Machine-learning estimates, not calculations

We ran estimated r2SCAN+rVV10 on monoclinic Nb2Se (100) deposited on hexagonal Nb3S4 (10-10) and found that its work of separation is 2.17 J m-2.

We ran estimated r2SCAN+rVV10 on L21 Co2FeAl (110) deposited on monoclinic Pt3Si (11-1) and found that its work of separation is 4 J m-2.

When cubic Ir (111) deposited on orthorhombic PdSi (101) is calculated with estimated r2SCAN+rVV10, the work of separation is 3.77 J m-2.

When CaCu5-type YCo5 (10-10) deposited on cubic RbBr (100) is calculated with estimated r2SCAN+rVV10 (remark: this method failed a lab check: work of separation), the work of separation is 0.6 J m-2.

When cubic HfN (100) deposited on B2 TiRe (111) is calculated with estimated r2SCAN+rVV10, the work of separation is 3.8 J m-2.

We ran estimated r2SCAN+rVV10 on hexagonal AgCoO2 (0001) deposited on monoclinic Nb2O5 (100) and found that its work of separation is 1.26 J m-2.

We ran estimated r2SCAN+rVV10 on TiAl(101) on MoO3(100) (molybdite structure) (remark: this method failed a lab check: a work of adhesion's change between two substrates) and found that its work of separation is 3.36 J m-2.

When B2 TiRe (111) deposited on fcc Al (111) is calculated with estimated r2SCAN+rVV10, the work of separation is 4.7 J m-2.